According to ML-r2SCAN+rVV10, amorphous 96SiO$_{2}$·4MgO (remark: a learned potential made the glass) has a density (d) of 2.24 g/cm3.
According to ML-r2SCAN+rVV10, amorphous Hf$_{10}$Ge$_{36}$S$_{54}$ (remark: a learned potential made the glass) has a density (d) of 4.03 g/cm3.
At the ML-r2SCAN+rVV10 level, amorphous As$_{17}$Te$_{53}$Se$_{5}$S$_{25}$ (remark: a learned potential made the glass) shows a density (d) of 4.80 g/cm3.
At the ML-r2SCAN+rVV10 level, amorphous Sc68Hf13Ge13Si6 oxide (remark: a learned potential made the glass) shows a density (d) of 4.70 g/cm3.